Estimates for ideal, clean interfaces

surrogate r2SCAN+rVV10 gives RuO2 (101) [P4_2/mnm] on top of Pt (110) [Fm-3m] a work of separation of 2.21 J/m². surrogate r2SCAN+rVV10 gives P-31m CdAs2O6(10-10) on F-43m BAs(100) a work of separation of 2.85 J/m².